Compound & Symmetry & System & Method & Remark & Result \\
\hline
Ge3Au2 & P4/mbm & - & ML-r2SCAN+rVV10 & - & estimated bandgap 0.00 eV \\
monoclinic CaV$_{2}$O$_{6}$ & C2/m & S dopant on an O site ($\mathrm{S_{O}}$) & ML-HSE06 & further charges may be stable & donor level (+/0) above E$_{v}$ 1.82 eV \\
monoclinic ScBiO$_{3}$ & C2 & - & ML-r2SCAN & - & high-frequency dielectric constant ε$_{∞}$ (r2SCAN) 4.91 \\
a-S$_{0.34}$Ge$_{0.3}$Se$_{0.21}$Si$_{0.15}$ & - & - & ML-HSE06 & a learned potential made the glass & estimated E$_{g}$ (without band tails) 2.35 eV \\
orthorhombic NiLa & Cmcm & (061) surface plane & ML-RPBE & - & RPBE adsorption energy of O -2.16 eV \\
alpha-Li$_{2}$O & - & H in an interstitial position ($\mathrm{H_{i}}$), in the growth that favours it most & ML-r2SCAN with HSE06 band edges & further charges may be stable & defect formation enthalpy with the Fermi energy at midgap 2.36 eV \\
K2CeMo3O12 & R-3m & - & ML-r2SCAN & - & average electron effective mass 18.4 m_e \\
tetragonal CsBe$_{4}$As$_{3}$ & P4/mmm & - & ML-GW (G0W0@r2SCAN) & - & estimated bandgap 1.53 eV \\